Machine-learning estimates, not calculations

Formula	Space group	Case	Theory	Remark	Result
Si	-	O-O pair (O(i)–O(Si))	ML-hybrid DFT (HSE06)	shallow levels aren't counted	transition level above valence band (+1/0) 0.39 eV
alpha-quartz SiO2	P3221	Sr on Si's site next to interstitial N	estimated hybrid DFT (HSE06)	shallow levels aren't counted	transition level above valence band (+1/0) 1.84 eV
wurtzite AlN	P63mc	Be on Al's site next to interstitial N	ML-estimated hybrid DFT (HSE06)	-	binding energy (positive if they attract) (Fermi level at mid-gap) 1.02 eV
alpha-Al2O3	R-3c	Be on Al's site next to S on O's site	surrogate hybrid DFT (HSE06)	shallow levels aren't counted	transition level above valence band (+5/+3) 0.41 eV
monoclinic HfO2	#14	Nb-C pair (Nb(Hf)–C(Hf))	surrogate hybrid DFT (HSE06)	shallow levels aren't counted	transition level above valence band (-4/-5) 5.28 eV
monoclinic Ga2O3	-	W-Ge pair (W(Ga)–Ge(Ga))	surrogate hybrid DFT (HSE06)	shallow levels aren't counted	transition level above valence band (+3/+2) 2.07 eV
ZrSiO4	#141	interstitial Ag (Ag(i)) diffusion, zircon-type, doubly positive	surrogate hybrid DFT (HSE06)	-	migration barrier 0.25 eV
2H-MoS2	P63/mmc	As on Mo's site next to Si on Mo's site	ML-hybrid DFT (HSE06)	-	binding energy (positive if they attract) (As_Mo(-1) + Si_Mo(-2) → As_Mo–Si_Mo(-3)) -0.57 eV
4H-SiC	-	Mg-Be pair (Mg(Si)–Be(C))	ML-estimated hybrid DFT (HSE06)	-	binding energy (positive if they attract) (Be_C(-1) + Mg_Si(-1) → Be_C–Mg_Si(-2)) 0.64 eV
InGaZnO4	#10	Ca-Be pair (Ca(In)–Be(Zn)), an ordered alloy	ML-hybrid DFT (HSE06)	shallow levels aren't counted	transition level above valence band (0/-1) 0.73 eV
CaF2	#225	N-Li pair (N(F)–Li(Ca))	ML-hybrid DFT (HSE06)	-	binding energy (positive if they attract) (Fermi level at the conduction band's bottom) -0.86 eV
HfZrO4	#7	Be-As pair (Be(Zr)–As(Zr)), an ordered alloy	ML-estimated hybrid DFT (HSE06)	-	binding energy (positive if they attract) (between neutral defects) 3.26 eV